Estimates from a network trained on simulations for real and hypothetical materials (not calculations):

## Al3H4F5 (#15)
ML-r2SCAN + spin-orbit coupling results
r2SCAN+SOC band gap: 5.99 eV

## C5H16N2O11Te2Cr (#2)
ML-r2SCAN + spin-orbit coupling results
r2SCAN+SOC band gap: 2.97 eV

## K2CdHfS4 (#156)
ML-r2SCAN + spin-orbit coupling results
r2SCAN+SOC band gap: 1.70 eV

## C16H24I4N2Ga (#1)
ML-r2SCAN + spin-orbit coupling results
r2SCAN+SOC band gap: 2.12 eV

## C10H9IO5 (#2)
ML-r2SCAN + spin-orbit coupling results
r2SCAN+SOC band gap: 2.68 eV

## Li6CaCeSe6 (#8)
ML-r2SCAN + spin-orbit coupling results
r2SCAN+SOC band gap: 0.90 eV

## Mg4CdS5 (#119)
ML-r2SCAN + spin-orbit coupling results
r2SCAN+SOC band gap: 3.24 eV

## MgScGaTe3 (#63)
ML-r2SCAN + spin-orbit coupling results
r2SCAN+SOC band gap: 0.65 eV

## LiHgH2F5 (#5)
ML-r2SCAN + spin-orbit coupling results
r2SCAN+SOC band gap: 3.11 eV

## La2H2ICl3 (#156)
ML-r2SCAN + spin-orbit coupling results
r2SCAN+SOC band gap: 3.55 eV

## Rb2MgBr2Cl2 (I4/mmm)
ML-r2SCAN + spin-orbit coupling results
r2SCAN+SOC band gap: 4.99 eV

## SrSeO4 (#14)
ML-r2SCAN + spin-orbit coupling results
r2SCAN+SOC band gap: 4.75 eV